Predictions of a model fitted to DFT (not first-principles results)

amorphous GaSi (atomic ratio Ga:Si = 44:56)
functional: ML-r2SCAN+rVV10
remark: a learned potential made the glass
formation energy per atom (E_form): 0.1 eV/atom

amorphous Hf52Ta40Ti8 oxide
functional: ML-r2SCAN+rVV10
remark: a learned potential made the glass
formation energy per atom (E_form): -3.4 eV/atom

amorphous Hf–Al–O–N (35 at.% Hf, 1.8 at.% Al, 44.2 at.% O and 19 at.% N)
functional: ML-r2SCAN+rVV10
remark: a learned potential made the glass
formation energy per atom (E_form): -3.1 eV/atom

amorphous Bi89H11 at 2.291 g/cm³
functional: ML-r2SCAN+rVV10
remark: a learned potential made the glass
formation energy per atom (E_form): 0.1 eV/atom

amorphous LaBNH (atomic ratio La:B:N:H = 31:26:14:29, 2.011 g/cm3)
functional: ML-r2SCAN+rVV10
remark: a learned potential made the glass
formation energy per atom (E_form): -0.9 eV/atom

amorphous FeCrNbB (atomic ratio Fe:Cr:Nb:B = 39:21:9:31)
functional: ML-r2SCAN meta-GGA
remark: a learned potential made the glass
formation energy per atom (E_form): 0.0 eV/atom

amorphous Ga–O–N (42.4 at.% Ga, 45.5 at.% O and 12.1 at.% N)
functional: ML-r2SCAN+rVV10
remark: a learned potential made the glass
formation energy per atom (E_form): -1.7 eV/atom

amorphous TiH (atomic ratio Ti:H = 82:18, 1.923 g/cm3)
functional: ML-r2SCAN+rVV10
remark: a learned potential made the glass
formation energy per atom (E_form): 0.0 eV/atom

amorphous B21.3Al15.4Sn2.8O60.6
functional: ML-r2SCAN+rVV10
remark: a learned potential made the glass
formation energy per atom (E_form): -2.7 eV/atom

amorphous Si–B–Zr–O–N (30.4 at.% Si, 3.1 at.% B, 1.4 at.% Zr, 58.6 at.% O and 6.5 at.% N)
functional: ML-r2SCAN+rVV10
remark: a learned potential made the glass
formation energy per atom (E_form): -2.7 eV/atom

amorphous Bi15.8Zr15.5Te4.7O64
functional: ML-r2SCAN+rVV10
remark: a learned potential made the glass
formation energy per atom (E_form): -2.4 eV/atom

amorphous GeAsSbS (atomic ratio Ge:As:Sb:S = 41:30:11:18)
functional: ML-r2SCAN+rVV10
remark: a learned potential made the glass
formation energy per atom (E_form): 0.0 eV/atom

amorphous ZrTiSi (atomic ratio Zr:Ti:Si = 58:9:33)
functional: ML-r2SCAN meta-GGA
remark: a learned potential made the glass
formation energy per atom (E_form): -0.5 eV/atom

amorphous Si52N35H6O7 at 2.644 g/cm³
functional: ML-r2SCAN+rVV10
remark: a learned potential made the glass
formation energy per atom (E_form): -0.8 eV/atom

amorphous C68H32 at 1.827 g/cm³
functional: ML-r2SCAN+rVV10
remark: a learned potential made the glass
formation energy per atom (E_form): 0.2 eV/atom

amorphous Si–B–O–N (30.1 at.% Si, 9.5 at.% B, 32 at.% O and 28.4 at.% N)
functional: ML-r2SCAN+rVV10
remark: a learned potential made the glass
formation energy per atom (E_form): -1.9 eV/atom

amorphous Pb56Sn31Hf13 oxide
functional: ML-r2SCAN+rVV10
remark: a learned potential made the glass
formation energy per atom (E_form): -1.9 eV/atom

amorphous Zn30.6Ga7Ta6.1O56.3
functional: ML-r2SCAN+rVV10
remark: a learned potential made the glass
formation energy per atom (E_form): -2.0 eV/atom

amorphous GaSnGeS (atomic ratio Ga:Sn:Ge:S = 20:12:8:60)
functional: ML-r2SCAN+rVV10
remark: a learned potential made the glass
formation energy per atom (E_form): -0.5 eV/atom

amorphous WAlNiMo (atomic ratio W:Al:Ni:Mo = 61:19:13:7)
functional: ML-r2SCAN meta-GGA
remark: a learned potential made the glass
formation energy per atom (E_form): 0.2 eV/atom

amorphous La11.7Ta11.4Hf10.4O66.6
functional: ML-r2SCAN+rVV10
remark: a learned potential made the glass
formation energy per atom (E_form): -3.5 eV/atom

amorphous AsSbTe (atomic ratio As:Sb:Te = 13:45:42)
functional: ML-r2SCAN+rVV10
remark: a learned potential made the glass
formation energy per atom (E_form): 0.1 eV/atom

amorphous GeSbTe (atomic ratio Ge:Sb:Te = 33:34:33)
functional: ML-r2SCAN+rVV10
remark: a learned potential made the glass
formation energy per atom (E_form): 0.1 eV/atom

amorphous Si68B22N10 at 2.169 g/cm³
functional: ML-r2SCAN+rVV10
remark: a learned potential made the glass
formation energy per atom (E_form): 0.1 eV/atom